Estimates for ideal, clean interfaces

Crystal & Method & Remark & W_sep [J/m^2] \\
\hline
Fm-3m HgPo(100) on Fm-3m SrF2(110) & estimated r2SCAN+rVV10 & this method failed a lab check: work of separation & 0.29 \\
R-3m RbTmS2(0001) on I4/mmm Sr4As2O(110) & estimated r2SCAN+rVV10 & - & 0.7 \\
film of cubic TaIr3(100) on cubic ZnTe(100) & estimated r2SCAN+rVV10 & this method failed a lab check: work of separation & 2.58 \\
film of cubic ScAs(100) on trigonal PbSb2O6(10-12) & estimated r2SCAN+rVV10 & this method failed a lab check: work of separation & 1.47 \\
film of 4H SiC(11-20) on monoclinic Ta2O5(100) & estimated r2SCAN+rVV10 & - & 2.34 \\
P-6m2 TaN(10-11) on Fm-3m Rh2P(100) & estimated r2SCAN+rVV10 & - & 5.29 \\
film of tetragonal IrO2(110) on cubic LaMg(100) & estimated r2SCAN+rVV10 & - & 4.85 \\
film of tetragonal SnO2(100) on tetragonal CdAs2(100) & estimated r2SCAN+rVV10 & - & 0.81 \\
P63/mmc Cr2AlC(10-10) on Pm-3m ThRh3(110) & estimated r2SCAN+rVV10 & - & 3.25 \\
Re(0001) on MgWO4(010) (wolframite structure) & estimated r2SCAN+rVV10 & this method failed a lab check: a work of adhesion's change between two substrates & 1.1 \\
Pmmn Cu3Al(021) on P-6m2 NbN(10-10) & estimated r2SCAN+rVV10 & - & 1.84 \\
film of tetragonal RuO2(110) on tetragonal CuBSe2(101) & estimated r2SCAN+rVV10 & this method failed a lab check: work of separation & 0.96 \\